Estimates from a network trained on simulations for possibly hypothetical materials.

When Cs5RbPtTe2 in Pm, monoclinic is calculated with ML-r2SCAN+rVV10, the conduction-band effective mass is 0.77 m_0.
We ran ML-r2SCAN+rVV10 on C11H7NSb2 in P-1, triclinic and found that its effective mass of a hole (m*_h) is 2.62 m_0.